Surrogate-model predictions

| Crystal | Symmetry | System | Functional | Result |
|---|---|---|---|---|
| ZnTe | F-43m | Ti_Zn–V_Zn complex in the 0 charge state, zinc-blende | ML-estimated r2SCAN | hopping barrier for long-range diffusion 1.44 eV |
| ZnSe | F-43m | In_Zn with a neighbouring V_Zn [-1], zinc-blende | ML-predicted r2SCAN | migration barrier 1.52 eV |
| HfZrO4 | - | Mn(i) with charge 0, ordered ferroelectric | surrogate r2SCAN | migration energy 1.66 eV |
| Ru | - | Sc on Ru moving with a neighbouring V_Ru, hcp | ML-r2SCAN | rate-limiting migration barrier 2.37 eV |
| ZnS | F-43m | diffusing Ni interstitials carrying total charge +2, zinc-blende | ML-predicted r2SCAN | diffusion barrier 0.7 eV |
| BN | - | Lu on B moving with a neighbouring V_B carrying total charge -3, zinc-blende | estimated r2SCAN | long-range migration barrier 3.81 eV |
| α-Al2O3 | - | Ni interstitial [+3] | ML-predicted r2SCAN | migration energy 3.3 eV |
| Ti | P63/mmc | substitutional Mn on the Ti sublattice diffusing with a Ti vacancy, hcp | ML-predicted r2SCAN | kinetic barrier to long-range diffusion 0.73 eV |
| wurtzite ZnO | - | interstitial P atom with charge -1 | estimated r2SCAN | rate-limiting migration barrier 1.15 eV |
| InP | - | Cl on interstitial sites in the +3 charge state, zinc-blende | ML-estimated r2SCAN | long-range migration barrier 1.6 eV |
| GeO2 | P3121 | interstitial C atom, q = +2, α-quartz | ML-r2SCAN | energy barrier for diffusion (excluding formation) 1.41 eV |
| TiO2 | - | Pd on interstitial sites carrying total charge +3, rutile | ML-r2SCAN | kinetic barrier to long-range diffusion 1.07 eV |
| Y2O3 | Ia-3 | S on the O site paired with a O vacancy in the 0 charge state, bixbyite | ML-predicted r2SCAN | diffusion barrier 2.81 eV |
| YOF | - | interstitially diffusing Na [+1], rhombohedral | ML-estimated r2SCAN | migration barrier 1.4 eV |
| wurtzite GaN | - | Cl_int(+3) | ML-estimated HSE06 | long-range migration barrier 1.57 eV |
| rhombohedral LiTaO3 | - | N interstitial in charge state -1 | estimated r2SCAN | migration barrier 0.99 eV |
| Si | - | Si-site Ta with an adjacent Si vacancy [-2], diamond-cubic | surrogate r2SCAN | migration barrier 1.93 eV |
| CaF2 | Fm-3m | Sb migration by the interstitial mechanism, fluorite-type, charge -1 | estimated r2SCAN | activation energy for migration 0.77 eV |
| SnO2 | - | Mo interstitial [+1], rutile | ML-estimated HSE06 | rate-limiting migration barrier 0.99 eV |
| AlAs | - | -4 state of Ca on Al moving with a neighbouring V_Al, zinc-blende | ML-predicted r2SCAN | hopping barrier for long-range diffusion 2.13 eV |
| monoclinic ZrO2 | - | Ge_i in the +2 charge state | ML-HSE06 | hopping barrier for long-range diffusion 2.85 eV |
| zinc-blende GaP | - | Sb on Ga moving with a neighbouring V_Ga with charge -1 | ML-estimated HSE06 | migration energy 2.38 eV |
| germanium | - | vacancy-mediated Pd_Ge (V_Ge partner) in charge state 0 | ML-predicted r2SCAN | migration barrier 0.82 eV |
| SiC | P63mc | Cd_Si bound to a nearest-neighbour Si vacancy in charge state -3, 4H | estimated r2SCAN | migration enthalpy 3.2 eV |
| rock-salt TiC | - | Ga_Ti bound to a nearest-neighbour Ti vacancy | ML-estimated r2SCAN | rate-limiting migration barrier 4.73 eV |
| In2O3 | - | interstitially diffusing Mn, q = +4, bixbyite | estimated r2SCAN | kinetic barrier to long-range diffusion 1.44 eV |
| SiGe | - | Zn_int [+1], ordered zinc-blende | estimated HSE06 | migration energy 0.52 eV |
| WSe2 | - | Ti_i [+1], bulk 2H | ML-HSE06 | energy barrier for diffusion (excluding formation) 1.63 eV |
| Si2N2O | - | interstitial Y with charge +3, orthorhombic | surrogate r2SCAN | migration enthalpy 1.29 eV |
| Sc2O3 | - | -1 state of As_i, bixbyite | ML-estimated r2SCAN | activation energy for migration 1.21 eV |
| Y3Al5O12 | - | Cl substituting O and migrating via a O vacancy with charge +3, garnet | ML-r2SCAN | energy barrier for diffusion (excluding formation) 1.91 eV |
| HfO2 | - | Mg(i) in the 0 charge state, monoclinic | ML-estimated r2SCAN | hopping barrier for long-range diffusion 2.3 eV |